# Output of a DFT surrogate for materials that may not exist

intermetallic Pd5Au4Sn in P4/m, #83 was studied in ML-r²SCAN, where its formation energy equals -0.2 eV per atom.
Within ML-r²SCAN, a film of Pd3P on AlAs (001) is found to have an interface energy of 0.5 J/m².
Within ML-r²SCAN, the (10-14) face of barium vanadium oxide Ba3VO6 in R-3, #148 is found to have a work function of 4.4 eV.
The (010) face of cesium copper oxide CsCu3O2 in P1, #1 was studied in ML-r²SCAN, where its ionization potential equals 2.8 eV.
Within ML-r2SCAN with hybrid band edges, the GaN/amorphous Tm0.9Mg0.1O1.45 interface (remark: a learned potential made the glass; this method failed a lab check; 4f levels left out) is found to have an electron barrier of 1.4 eV.
Within ML-HSE06, the lanthanum tin bromide La2SnBr2 in Cm, #8 is found to have a predicted band gap of 0.5 eV.
Within ML-HSE06, Ba8V7BiPt8O48 in P312, #149 is found to have an electronic permittivity of 5.3.
Within ML-r2SCAN with hybrid band edges, the InAs/amorphous Ge0.6Ga0.4O1.1N0.47 interface (remark: a learned potential made the glass; this method failed a lab check) is found to have an electron barrier of 1.7 eV.
Within ML-HSE06, the hydrogen interstitial (H_i) in gallium niobate in C2/m, #12 (remark: further charges may be stable) is found to have a transition level above valence band (0/-1) of 4.7 eV.
Within ML-r²SCAN, a neutral platinum vacancy (V_Pt) in titanium platinum gold carbide Ti5Pt2AuC4 in P-3m1, #164 (under platinum-rich conditions) is found to have a formation energy of 1.1 eV.
the TbMg (110)/Ca (110) interface was studied in ML-r2SCAN+rVV10 (remark: this method failed a lab check), where its work of separation equals 1.4 J/m².
Within ML-r2SCAN+rVV10, glassy (ZnO)0.71(Ga2O3)0.29 (remark: a learned potential made the glass) is found to have a Young's modulus of 95 GPa.
Within ML-r2SCAN with HSE06 band edges, lithium incorporated on the magnesium sublattice (Li_Mg) in Sr2Mg(H2As2O7)2·2H2O in P-1, #2 (remark: further charges may be stable) is found to have a transition level above valence band (0/-1) of 1.9 eV.
Sc2Ga2O6 in P21/c was studied in ML-r²SCAN, where its static dielectric constant equals 16.
Sc5AsTe5(010) surface in C2/m, #12 was studied in ML-r²SCAN, where its work function equals 3.8 eV.
The (112) face of strontium manganese lead oxide SrMn6Pb2O15 in C2/c, #15 (from the bulk band edges) was studied in ML-HSE06, where its ionization potential equals 6.6 eV.